# Neural-network predictions for possibly hypothetical materials

## Hf₂Nb₇Mo₂Tc in Pmc2₁
ML-r²SCAN results
E_f: -0.10 eV per atom

## Bi₂CuScS₅ in Cmc2₁
ML-r²SCAN results
E_f: -0.87 eV per atom